A fitted model's guesses for materials that may not exist

ML-r²SCAN run on Mg2Fe4B8PN (P3m1) finished: bulk modulus = 199 GPa
ML-r²SCAN run on GeSi9C10 (Pmm2) finished: bulk modulus = 228 GPa
ML-r²SCAN run on Gd6InSi2Bi (I-4m2) finished: bulk modulus = 60 GPa
ML-r²SCAN run on Hf8Sn7O32N (Fmmm, no. 69) finished: bulk modulus = 211 GPa
ML-r²SCAN+rVV10 run on CaY6ZrCON6 (P4/mmm, no. 123) finished: bulk modulus = 169 GPa
ML-r²SCAN run on SrMn4Sb12 (Im-3, no. 204) finished: bulk modulus = 46.4 GPa
ML-r²SCAN run on silver titanate (P6_3/mmc, no. 194) finished: bulk modulus = 143 GPa
ML-r²SCAN run on Er8Os5Hf3 (Pm-3m) finished: bulk modulus = 110 GPa
ML-r²SCAN run on Y2Pt2Ga (Cmce, no. 64) finished: bulk modulus = 116 GPa
ML-r²SCAN run on YCuLaO4 (C2/c, no. 15) finished: bulk modulus = 143 GPa
ML-r²SCAN run on VCrMn4Co6B6 (Amm2) finished: bulk modulus = 237 GPa
ML-r²SCAN run on RuPd2Pt9 (P4/mmm) finished: bulk modulus = 253 GPa
ML-r²SCAN run on Zr3Zn2O (P4_132, no. 213) finished: bulk modulus = 135 GPa
ML-r²SCAN run on Sr5Ti4MgN10 (P4/n, no. 85) finished: bulk modulus = 108 GPa
ML-r²SCAN run on Y21BeSn6Se11 (P4/mmm, no. 123) finished: bulk modulus = 71 GPa
ML-r²SCAN run on Ca3Mg2In2 (Immm, no. 71) finished: bulk modulus = 33.5 GPa